Ta$_{3}$S in P4/nmm | ML-r2SCAN | intrinsic resistivity at 300 K 37.6 μΩ cm
single-layer platinum diselenide/HfSiS interface | ML-r²SCAN+rVV10 | rigid work of separation 0.30 J/m^2
Ge3N2O8 in R-3m, (10-11) surface | ML-r2SCAN | specific surface energy 0.11 J/m^2
a-(SrO)$_{0.37}$(MgO)$_{0.35}$(SiO$_{2}$)$_{0.28}$ | ML-r2SCAN (remark: a learned potential made the glass) | estimated bandgap energy with band tails included 3.92 eV
amorphous SiO$_{2}$/HfO$_{2}$ with a mixed-oxide dipole layer (75% Sr, 25% Ge) | ML-r2SCAN (remark: a learned potential made the glass; this method failed a lab check; the HfO2 is largely crystalline) | Vth change -0.923 V
a-(Al$_{2}$O$_{3}$)$_{0.344}$(Na$_{2}$O)$_{0.219}$(SiO$_{2}$)$_{0.438}$ | ML-r²SCAN+rVV10 (remark: a learned potential made the glass) | ΔE$_{f}$ -2.96 eV per atom
Y in Fm$\bar{3}$m, dilute Sn impurity | ML-r2SCAN | solution enthalpy referenced to the pure solute element -1.79 eV
Hf$_{7}$C$_{3}$N$_{2}$ in P4$_{2}$/mnm | ML-r²SCAN+rVV10 | shear modulus μ 135 GPa
PtBaS$_{6}$ in Imm2 | ML-HSE06 with spin-orbit coupling where it matters, averaged at 300 K | average hole effective mass (HSE06) 1.21 m_e
single-layer tin selenide/copper(111) interface | ML-r²SCAN+rVV10 with HSE06 band edges (remark: this method failed a lab check) | electron Schottky barrier 0.71 eV
Sr$_{2}$Si$_{2}$Ni$_{10}$Pd in I$\bar{4}$m2 | ML-r2SCAN | shear modulus μ 57 GPa
ScCu on germanium(110) | ML-r²SCAN with HSE06 band edges (remark: this method failed a lab check) | electron Schottky barrier 0.43 eV
In$_{2}$RhHf$_{6}$ in P$\bar{6}$2m | ML-r2SCAN | plasma energy 3.66 eV
MoMgO$_{4}$ in P2/c, neutral magnesium vacancy (V$_{Mg}$), under magnesium-rich conditions | ML-r2SCAN | E$_{form}$ 9.58 eV
Rb$_{2}$Be$_{5}$Na$_{3}$ in P3m1 | ML-r2SCAN | heat of formation 0.20 eV per atom
Pt$_{2}$CsSe$_{3}$ in R$\bar{3}$m | ML-DD-r²SCANH with spin-orbit coupling | estimated bandgap 1.79 eV
Zr8Mo2CN in P-1 | ML-PBEsol | estimated bandgap 0.00 eV
Fe12Cu2Ir3Pt in C2/m | ML-r2SCAN | plasma energy 4.23 eV
Fd-3m HfMo2(100) on Pnma NdBO3(101) | ML-r²SCAN+rVV10 (remark: this method failed a lab check) | ideal work of separation 1.77 J/m^2
I4/mcm Ta2Si(211) on F-43m BeSe(111)A | ML-r²SCAN+rVV10 (remark: this method failed a lab check) | ideal work of separation 1.60 J/m^2
NaSrAuHgSb2 in Pmma | ML-PBEsol | heat of formation -0.53 eV per atom
a-(La$_{2}$O$_{3}$)$_{0.399}$(SiO$_{2}$)$_{0.601}$ | ML-r2SCAN (remark: a learned potential made the glass) | static dielectric constant 15.8
tin telluride (110) [Fm$\bar{3}$m] on top of lithium fluoride (100) [Fm$\bar{3}$m], fit 2 | ML-r²SCAN+rVV10 (remark: this method failed a lab check) | ideal work of separation 0.23 J/m^2
magnesium(0001) on a disilicon dinitride oxide (110) substrate | ML-r²SCAN+rVV10 (remark: this method failed a lab check) | ideal work of separation 1.59 J/m^2